Estimates for ideal, clean interfaces

compound & functional & work of separation [J/m²] \\
\hline
BaHI (001)/RbSmO$_{2}$ (10-14) stack & estimated r2SCAN+rVV10 & 0.23 \\
CuInS$_{2}$ (110)/TlInS$_{2}$ (0001) stack & estimated r2SCAN+rVV10 & 0.31 \\